Surrogate-model predictions

formula	theory	remark	interface separation energy [J m⁻²]
YH$_{2}$(111) (Fm$\bar{3}$m) on W(100) (Im$\bar{3}$m)	ML-estimated r2SCAN+rVV10	-	3.1
TiTc(110) (Pm$\bar{3}$m) on Si(110) (Fd$\bar{3}$m)	ML-estimated r2SCAN+rVV10	this method failed a lab check: work of separation	4.3
ScGe(010) (Cmcm) on KLaO$_{2}$(0001) (R$\bar{3}$m)	ML-estimated r2SCAN+rVV10	this method failed a lab check: work of separation	0.3
I41/amd Sn(101) on Imma BaAg2(011)	ML-estimated r2SCAN+rVV10	-	1.2